At the ML-r2SCAN+rVV10 level, the Ti (0001)/La2O2S (0001) interface (remark: this method failed a lab check) shows a work of separation of 2.17 J/m².
At the ML-r2SCAN+rVV10 level, F-43m LiZnP(110) on P21/c TaON(111), fit 2 (remark: this method failed a lab check) shows a work of separation of 0.93 J/m².
According to ML-r2SCAN+rVV10, the WP2 (021)/BeO (0001)A interface (remark: this method failed a lab check) has a work of separation of 1.05 J/m².
At the ML-r2SCAN+rVV10 level, P-3m1 MgI2(0001) on Pmn21 Cu3PSe4(010) (remark: this method failed a lab check) shows a work of separation of 0.22 J/m².
According to ML-r2SCAN+rVV10, the Ag (111)/Na4OI2 (001) interface (remark: this method failed a lab check) has a work of separation of 0.46 J/m².
At the ML-r2SCAN+rVV10 level, Pnma LaYO3(100) on P4/nmm SnO(001) (remark: this method failed a lab check) shows a work of separation of 0.42 J/m².
At the ML-r2SCAN+rVV10 level, the Si (100)/Ba2In2O5 (100) interface (remark: this method failed a lab check) shows a work of separation of 3.07 J/m².
According to ML-r2SCAN+rVV10, the SrMnO3 (111)/CrN (100) interface (remark: this method failed a lab check) has a work of separation of 2.18 J/m².